Sr4MnO6 [R-3c], (01-12) surface, from the bulk band edges / ML-HSE06 / ionization energy 3.05 eV
O2SnZn [#166], (11-20) surface, from the bulk band edges / ML-HSE06 / ionization energy 4.65 eV
C40H28MnN2O6 [#2], (011) surface, from the bulk band edges / ML-HSE06 / ionization energy 5.28 eV
C18H38N4O7 [#5], (010) surface, from the bulk band edges / ML-HSE06 / ionization energy 6.34 eV